# A fitted model's guesses (not calculations)

Calculations on Ta<sub>4</sub>Co<sub>5</sub>As<sub>5</sub> (I-4) with ML-r²SCAN yield an effective mass of conduction electrons within the a–b plane of 2.17 m_e.